LaSeF (No. 194), point defect As_Se / ML-r2SCAN with HSE06 band edges (remark: further charges may be stable) / (+/0) defect level above the top of the valence band 0.78 eV
anti-bixbyite Mg3P2, point defect H_i / ML-r2SCAN with HSE06 band edges (remark: further charges may be stable) / (+/0) defect level above the top of the valence band 1.52 eV
MgBeSi2N4 (No. 82), point defect V_Mg / ML-HSE06 (remark: further charges may be stable) / (+/0) defect level above the top of the valence band 1.19 eV
Mg3BeSe4 (No. 121), point defect Mg_i / ML-HSE06 (remark: further charges may be stable) / (+/0) defect level above the top of the valence band 3.36 eV
HfO2 (P42/mnm), Nb on Hf's site / ML-HSE06 (remark: further charges may be stable) / (+/0) defect level above the top of the valence band 3.60 eV
ordered Ba0.8Ca0.2O (No. 87), point defect La_Ca / ML-r2SCAN with HSE06 band edges (remark: further charges may be stable) / (+/0) defect level above the top of the valence band 3.45 eV
Cu3Ga3Te4Se2 (No. 5), point defect Mg_Ga / ML-r2SCAN+rVV10 with HSE06 band edges (remark: further charges may be stable) / (+/0) defect level above the top of the valence band 0.01 eV
C (No. 227), point defect Al_C / ML-r2SCAN with HSE06 band edges (remark: further charges may be stable) / (+/0) defect level above the top of the valence band 0.35 eV
BaZrGe2O7 (No. 5), point defect V_O / ML-DD-RSH-CAM (remark: further charges may be stable) / (+/0) defect level above the top of the valence band 4.01 eV
CaSi4O9 (P321), La on Ca's site / ML-HSE06 (remark: further charges may be stable) / (+/0) defect level above the top of the valence band 5.88 eV
RbMgF3 (P63/mmc), F vacancy / ML-HSE06 (remark: further charges may be stable) / (+/0) defect level above the top of the valence band 7.40 eV
BiOF (No. 129), point defect Sn_Bi / ML-DD-RSH-CAM (remark: further charges may be stable) / (+/0) defect level above the top of the valence band 2.95 eV
ordered Hg0.5Cd0.5Te (No. 115), point defect Si_Cd / ML-r2SCAN+rVV10 with HSE06 band edges (remark: further charges may be stable) / (+/0) defect level above the top of the valence band 0.67 eV
ordered Ge0.125Si0.875 (No. 215), point defect Sb_Ge / ML-r2SCAN with HSE06 band edges (remark: further charges may be stable) / (+/0) defect level above the top of the valence band 0.92 eV
ordered Sn0.5Ge0.5O2 (No. 109), point defect Li_i / ML-DD-RSH-CAM (remark: further charges may be stable) / (+/0) defect level above the top of the valence band 4.27 eV
GeSe (Pnma), Sb on Ge's site / ML-r2SCAN+rVV10 with HSE06 band edges (remark: further charges may be stable) / (+/0) defect level above the top of the valence band 1.20 eV